Estimated by a model fitted to DFT

Within ML-predicted r2SCAN+rVV10, a film of Pa(110) (I4/mmm) on ZrMo$_2$(111) (Fd-3m) is found to have an interfacial work of separation of 5.1 J/m2.
a film of AlF$_3$(0001) (R-3c) on CuBSe$_2$(103) (I-42d) was studied in ML-predicted r2SCAN+rVV10, where its interfacial work of separation equals 0.6 J/m2.
a film of NiPS$_3$(001) (C2/m) on InF$_3$(01-12) (R-3c) was studied in ML-predicted r2SCAN+rVV10, where its interfacial work of separation equals 0.4 J/m2.
Within ML-predicted r2SCAN+rVV10, a film of LaRh$_2$(111) (Fd-3m) on BaCO$_3$(001) (Pnma) (remark: this method failed a lab check: work of separation) is found to have an interfacial work of separation of 1.2 J/m2.